ML estimates (not calculations):

When the (110) surface of GeMo4O16Sn3 (space group Pm) is calculated with an ML model of the study of adsorption in HSE06+D4 (starting from r2SCAN's structures), the CO adsorption energy (HSE06+D4) is -0.45 eV.

We ran ML-r2SCAN+rVV10 on the CoC4N2H4Cl2 bilayer (remark: this method failed a lab check) and found that its W_sep is 0.299 J m-2.